Estimates, from a fitted model

# ML-estimated Debye temperature θ_D [K]; ML-estimated incompressibility [GPa]; ML-estimated elastic modulus [GPa]; ML-estimated atomic volume [Å³]; ML-estimated heat of formation [eV/atom]
HoZn₀.₂Ga₀.₈ = 270, 71, 107, 23, -0.66
Eu₂Ir₂Se₇ = 202, 68, 77, 22, -1.05
EuBiSSeO = 209, 68, 77, 22, -1.69
ZrTiB4 = 1042, 241, 547, 9.4, -1.08
Al0.0498Bi1.4925Cd3Te0.01In0.4477 = 111, 44.7, 28.5, 27, -0.02
AlBTe = 322, 56, 92, 19.8, -0.29
ErCr₄B₈ = 801, 227, 411, 8.9, -0.52
BiFeAsO₀.₉₉F₀.₀₁ = 191, 55, 66, 19.3, -0.66
Y₃Se₃O₂ = 278, 76, 85, 20, -2.85
Nb6Zn6C = 393, 166, 233, 15.3, -0.29
LaSn₂Rh₃ (P6/mmm) = 334, 134, 172, 19.3, -0.76
SSm₀.₉₄V₀.₀₆ = 273, 68, 99, 23, -2.19
EuGaRu (P6̄2m) = 216, 81, 93, 20, -0.48
CoNi₂C = 401, 217, 190, 9.6, 0.04
Lu₂Cu₂S (P4/mbm) = 258, 97, 110, 18.3, -0.95
DyIN₅O₁₁ = 229, 21.5, 31.2, 15.0, -0.71